Rough figures, taken from calculations and perturbed at random

We ran approximate HSE06 on a missing Si atom paired with a Li_i interstitial in α-quartz SiO2 (space group P3221) (remark: the host may rearrange around v_Si–Li_i(0); the host may rearrange around v_Si–Li_i(-1)) and found that its E_C − ε(0/-1) is 5.34 eV.
When the first-neighbour pair formed by As at a site normally held by N and substitutional As on the N site in wurtzite GaN is calculated with approximate HSE06, the depth of the +2/+1 level below the CBM is 1.97 eV.